Crystal & Space group & Method & Magnetic moment [Bohr magnetons per atom] \\
\hline
S$_5$Sn$_3$ & Cc, monoclinic & ML-r²SCAN+rVV10 & 0.00 \\